At the ML-HSE06+SOC level, the interface of AlxGa1−xN (x = 0.1875) with MgxZn1−xO (x = 0.125), pseudomorphic on GaN(0001) (remark: this method failed a lab check) shows a hole barrier from the first layer into the second of -0.13 eV.
At the ML-HSE06 level, Zn-site Mn in ZnCuAgSiTe4 (No. 82) (remark: further charges may be stable) shows a transition level above valence band (0/-1) of 1.19 eV.
At the ML-r2SCAN+rVV10 level, glassy As34Se34La32 (remark: a learned potential made the glass) shows a Young's modulus of 44.0 GPa.
At the ML-r2SCAN with HSE06 band edges level, RhO2 on α-Ga2O3(0001) (remark: this method failed a lab check) shows an electron barrier of 2.85 eV.
At the ML-HSE06 on a learned potential's paths level, N vacancy diffusion in Be2PO3N (No. 11) (ion charge: 3, path: the easiest) shows a migration barrier of 2.23 eV.
At the ML-r2SCAN+rVV10 level, NbSn6Te5Se3 (C2/m) shows an energy of formation of -0.33 eV per atom.
According to ML-r2SCAN, RuTcV4 (No. 65) has a shear modulus of 120 GPa.
According to ML-r2SCAN, glassy Ta2O5-B2O3 (molar ratio 67:33) (remark: a learned potential made the glass) has a static dielectric constant of 13.5.
At the ML-r2SCAN+rVV10 level, glassy As43Te33S20Ge4 (remark: a learned potential made the glass) shows a Young's modulus of 19.2 GPa.
According to ML-r2SCAN, the (121) Rh3Y2Ge5 surface (No. 72) has a work function of 4.12 eV.
At the ML-r2SCAN, quasi-harmonic to first order level, Pt4Sc (No. 87) shows a mean linear thermal expansion at 300 K by r2SCAN of 9.6 10⁻⁶/K.
According to ML-r2SCAN+rVV10, a cubic TiPtSn (110)/tetragonal Ba2CaWO6 (101) junction, lattice match 3 (remark: this method failed a lab check) has a work of separation of 1.38 J/m².
At the ML-r2SCAN+rVV10 level, Cu(111) on HfC(001) (rock salt structure) (remark: this method failed a lab check) shows a work of separation of 2.50 J/m².
According to ML-r2SCAN+rVV10, the WSi2 (110)/ML BiOI contact has a unrelaxed work of separation of 0.60 J/m².
At the ML-r2SCAN level, a dilute Se solute in Al (Fm-3m) shows a heat of solution from its element of 1.04 eV.
At the ML-r2SCAN+rVV10 level, a neutral Y vacancy defect in AgYSiS4 (No. 11) (Y-rich growth conditions) shows a defect formation energy of 8.49 eV.